Machine-learning estimates, not calculations

P63/mmc Dy(10-11) on I41/amd GdVO4(100)
functional: ML-predicted r²SCAN+rVV10
remark: this method failed a lab check: work of separation
work of separation (WoS): 2.28 J/m^2

ZrS3 (001) (P2_1/m)/Cu2O (110) (Pn-3m) interface
functional: ML-predicted r²SCAN+rVV10
work of separation (WoS): 0.83 J/m^2

MgPdF6 (11-20) (R-3)/NaF (100) (Fm-3m) interface
functional: ML-predicted r²SCAN+rVV10
work of separation (WoS): 0.31 J/m^2

CaZrO3 (010) (Pnma)/SrBi2Ta2O9 (100) (Cmc2_1) interface
functional: ML-predicted r²SCAN+rVV10
work of separation (WoS): 1.84 J/m^2